Machine-learning estimates, not calculations

Compound & Functional & Remark & Work of separation [J/m²] \\
\hline
cubic YH₂(110) on M'-type GdTaO₄(001) & surrogate r2SCAN+rVV10 & this method failed a lab check: work of separation & 1.6 \\
cubic YZn(100) on body-centered cubic Li(110) & surrogate r2SCAN+rVV10 & - & 1.7 \\
bcc Cr(100) on tetragonal Zr₂Ni(101) & surrogate r2SCAN+rVV10 & - & 3 \\
Pm-3m MgPd(111) on Pm-3m SrHg(110) & surrogate r2SCAN+rVV10 & - & 2.1 \\
Pm-3m VTc(111) on P63/mmc Os(0001) & surrogate r2SCAN+rVV10 & - & 5.4 \\
orthorhombic Cu₃Ge(001) on hexagonal CdS(101̄0) & surrogate r2SCAN+rVV10 & this method failed a lab check: work of separation & 1.1 \\
cubic ZrIr₃(111) on cubic MgAu(111) & surrogate r2SCAN+rVV10 & - & 2.8 \\
monoclinic Ta₆S(101̄) on H-phase Ti₂AlN(0001) & surrogate r2SCAN+rVV10 & - & 4.1 \\